These calculated values have been blurred a little, so none is exact

With approximate HSE06, we obtain for the La_Hf–H_i pair in monoclinic hafnium oxide [P2_1/c] a binding energy of the complex for neutral pair from neutral constituents (positive means attraction) of 4.98 eV. With approximate HSE06, we obtain for the F_O–V_Al pair in θ-alumina (remark: v_Al(-3) may not be converged) a binding energy of the complex for (F_O-V_Al)[−2] from F_O[+1] + V_Al[−3] (positive means attraction) of 3.14 eV. Calculations on Ga on Zn's site next to a vacancy of In in InGaZnO4 [P2/m] (an ordered alloy) with approximate HSE06 (remark: Ga_Zn–v_In can rearrange into a lower defect) yield a (−2/−1) charge transition level above the VBM of 1.13 eV. Calculations on Al on Zr's site next to Sc on Hf's site in HfZrO4 [Pc] (an ordered alloy) with approximate HSE06 (remark: Al_Zr–Sc_Hf can rearrange into a lower defect) yield a binding energy of the complex for (Al_Zr-Sc_Hf)[−2] from Al_Zr[−1] + Sc_Hf[−1] (positive means attraction) of 0.18 eV.